# ML estimates (not calculations)

HfGeTe$_{4}$ in bilayer form
functional: ML-r²SCAN+rVV10
remark: this method failed a lab check
ideal work of separation: 0.345 J m-2

amorphous P0.7Mg0.3O2.05 on 4H-SiC
functional: ML-r²SCAN with hybrid band edges
remark: a learned potential made the glass; this method failed a lab check
conduction band offset (barrier for electrons): 4.05 eV

fcc Au (110)/hexagonal GaN (11-20)
functional: ML-r²SCAN+rVV10 with HSE06 band edges
remark: this method failed a lab check
E$_{c}$ − E$_{F}$ at the interface: 1.30 eV

Sc$_{14}$Ti$_{2}$AlFe$_{24}$Sn$_{7}$ [Amm2]
functional: ML-r2SCAN
ω$_{p}$: 1.82 eV

RbVCl3 [R-3m]
functional: ML-r²SCAN+U
bulk elastic modulus: 22.3 GPa

Ba$_{2}$ZnMgO$_{5}$ [P2$_{1}$], neutral missing O atom ($\mathrm{v_{O}}$), O-rich
functional: ML-r2SCAN
defect formation enthalpy ΔH$_{f}$: 0.23 eV

Sc$_{8}$Al$_{15}$VO$_{32}$ [P4/mmm]
functional: ML-r²SCAN+U
bulk elastic modulus: 202 GPa

ZnIn2TeSe3 [P1], Au on In's site
functional: ML-HSE06
remark: further charges may be stable
trap level E$_{t}$ − E$_{v}$ (0/+): 0.12 eV